Calculated results with some random noise added

Task: estimate the approximate HSE06 result for Ta on the Zr sublattice adjacent to one Ga atom in place of a host Zr atom in baddeleyite (ZrO2).
Answer: pair binding energy for a Fermi level at mid-gap 0.01 eV

Q: What does approximate HSE06 give for Nb on Mo's site next to O on S's site in 2H-MoS2 [P63/mmc]?
A: The binding energy (positive if they attract) (Nb_Mo(-1) + O_S(0) → Nb_Mo–O_S(-1)) is 0.22 eV.

Task: estimate the approximate HSE06 result for the nearest-neighbour pair of F at an interstitial site and one S atom in place of a host O atom in monoclinic HfO2 (remark: S_O–F_i(+6) can rearrange into a lower defect; S_O–F_i(+6) may not be converged; S_O–F_i can rearrange into a lower defect; the host may rearrange around S_O(+6); S_O(+6) may not be converged; the host may rearrange around F_i(0); F_i can rearrange into a lower defect).
Answer: pair binding energy at total charge +6 1.45 eV

Task: estimate the approximate HSE06 result for a vacant carbon site paired with a vacancy on the carbon site in 3C-SiC.
Answer: pair binding energy for a Fermi level at the conduction band's bottom 1.54 eV

Q: What does approximate HSE06 give for a single Ti atom replacing Al immediately neighbouring one C atom in place of a host O atom in α-Al2O3 [R-3c] (remark: C_O–Ti_Al(-3) has rearranged away from the named sites)?
A: The binding energy evaluated at the conduction band's bottom is -0.85 eV.

Task: estimate the approximate HSE06 result for substitutional W on the Hf site with F substituting for O as its nearest neighbour in Hf0.5Zr0.5O2 in hafnia's polar orthorhombic form, with Hf and Zr in alternate (001) planes.
Answer: binding energy (positive if they attract) (F_O(+1) + W_Hf(-2) → F_O–W_Hf(-1)) 0.14 eV

Task: estimate the approximate HSE06 result for the S_O-V_Ga complex in beta-Ga2O3 [C2/m] (remark: S_O–v_Ga(+3) can rearrange into a lower defect; S_O–v_Ga can rearrange into a lower defect; v_Ga(+1) can rearrange into a lower defect; the host may rearrange around v_Ga(+1); v_Ga can rearrange into a lower defect).
Answer: binding energy (positive if they attract) (S_O(+2) + v_Ga(+1) → S_O–v_Ga(+3)) 7.14 eV

Q: What does approximate HSE06 give for P at a Ge site paired with S at a Ge site in germanium?
A: The binding energy (positive if they attract) (Fermi level at mid-gap) is 0.51 eV.

Q: What does approximate HSE06 give for a complex of Ga substituting for Si and Te replacing a Si atom in silicon?
A: The pair binding energy for a Fermi level at mid-gap is 1.37 eV.

Q: What does approximate HSE06 give for substitutional Be on the B site immediately neighbouring the B monovacancy in hexagonal BN (remark: Be_B–v_B(0) can rearrange into a lower defect; Be_B–v_B(0) has rearranged away from the named sites; Be_B–v_B can rearrange into a lower defect; v_B can rearrange into a lower defect)?
A: The binding energy (attraction positive) for Be_B(0) + v_B(0) → Be_B–v_B(0) is 1.87 eV.

Q: What does approximate HSE06 give for a F atom occupying an O site next to a Ge atom occupying a La site in hexagonal La2O3 [P-3m1] (remark: the host may rearrange around F_O–Ge_La(-2))?
A: The binding energy (attraction positive) for F_O(+1) + Ge_La(-3) → F_O–Ge_La(-2) is 0.53 eV.

Task: estimate the approximate HSE06 result for Zn on Cu's site next to interstitial H in cuprite (Cu2O).
Answer: binding energy with pair and constituents neutral 1.44 eV